Estimated by a model fitted to DFT

Pt2Ge(11-21) [P-62m] grown on Cr2AlC(0001) [P6_3/mmc] by ML-r2SCAN+rVV10 -> interfacial work of separation 4.38 J m-2
I41/amd BaCu2O2(001) on Fm-3m KH(100) by ML-r2SCAN+rVV10 -> interfacial work of separation 1.24 J m-2
Sr(001)/TaN(10−10) (tungsten carbide structure) by ML-r2SCAN+rVV10 (remark: this method has passed no lab check, and failed one on pairs that react) -> interfacial work of separation 1.89 J m-2
Ni(111) [Fm-3m] grown on PbZrO3(100) [Pbam] by ML-r2SCAN+rVV10 (remark: this method failed a lab check: work of separation) -> interfacial work of separation 1.01 J m-2
YRh2(110) [Fd-3m] grown on CdTe(110) [F-43m] by ML-r2SCAN+rVV10 (remark: this method failed a lab check: work of separation) -> interfacial work of separation 1.8 J m-2
HoAs(100) [Fm-3m] grown on SiB3(010) [Imma] by ML-r2SCAN+rVV10 (remark: this method failed a lab check: work of separation) -> interfacial work of separation 1.74 J m-2
ScPtSb(110) [F-43m] grown on ScAuSn(110) [F-43m] by ML-r2SCAN+rVV10 -> interfacial work of separation 3.25 J m-2
Fe(110) [Im-3m] grown on Sr2Si(001) [Pnma] by ML-r2SCAN+rVV10 (remark: this method failed a lab check: work of separation) -> interfacial work of separation 2.08 J m-2
ScGe(001) [Cmcm] grown on SeO2(100) [P4_2/mbc] by ML-r2SCAN+rVV10 (remark: this method failed a lab check: work of separation) -> interfacial work of separation 1.37 J m-2
I41md NbP(001) on I41/a CaWO4(112) by ML-r2SCAN+rVV10 (remark: this method failed a lab check: work of separation) -> interfacial work of separation 1.57 J m-2
Au(110) [Fm-3m] grown on Ti2GaN(0001) [P6_3/mmc] by ML-r2SCAN+rVV10 -> interfacial work of separation 4.2 J m-2
NbAu2(11-20) [P6/mmm] grown on SmRh(110) [Pm-3m] by ML-r2SCAN+rVV10 -> interfacial work of separation 3.25 J m-2
Na(110)/Pd2Si(11−21) (Fe2P type) by ML-r2SCAN+rVV10 (remark: this method has passed no lab check, and failed one on pairs that react) -> interfacial work of separation 1.47 J m-2
TaN(10-10) [P-6m2] grown on Nb2Se9(010) [P-1] by ML-r2SCAN+rVV10 (remark: this method failed a lab check: work of separation) -> interfacial work of separation 0.52 J m-2
Bi(0001)/MgF2(100) (rutile type) by ML-r2SCAN+rVV10 (remark: this method failed a lab check: a work of adhesion's change between two substrates) -> interfacial work of separation 0.2 J m-2
NiAl(110)/HfC(110) (rock salt type) by ML-r2SCAN+rVV10 (remark: this method has passed no lab check, and failed one on pairs that react) -> interfacial work of separation 3.69 J m-2